{"compound": "Pca21 HfO2(210) on Pnma BaI2(100)", "method": "ML-r2SCAN+rVV10", "remark": "this method failed a lab check", "work of separation (WoS) [J m⁻²]": 0.70}
{"compound": "P6/mmm NbAu2(10-10) on Fd-3m ZnAl2O4(111)", "method": "ML-r2SCAN+rVV10", "remark": "this method failed a lab check", "work of separation (WoS) [J m⁻²]": 3.56}
{"compound": "TaBO₄ (100) with an In₂S₃ (001) overlayer", "method": "ML-r2SCAN+rVV10", "remark": "this method failed a lab check", "work of separation (WoS) [J m⁻²]": 0.64}
{"compound": "Ti₃SiC₂ (0001) with a hexagonal NbN (101̄0) overlayer", "method": "ML-r2SCAN+rVV10", "remark": "this method failed a lab check", "work of separation (WoS) [J m⁻²]": 4.51}